1. ZnGa2Si15Mo9 (space group P6_122): ML-r2SCAN shear modulus of elasticity 155 GPa
2. GdFe3(BO3)4 (space group R32), at 300 K: ML-r2SCAN+U lattice contribution to thermal conductivity in the isotopically pure limit 4.0 W/(m K)
3. amorphous La oxynitride with 87% N: ML-r2SCAN+rVV10 (remark: a learned potential made the glass) energy of formation ΔE_f -1.79 eV/atom
4. C7H6AgF3N2O2 (space group P-1): ML-r2SCAN+rVV10 formation energy from the elements -0.50 eV/atom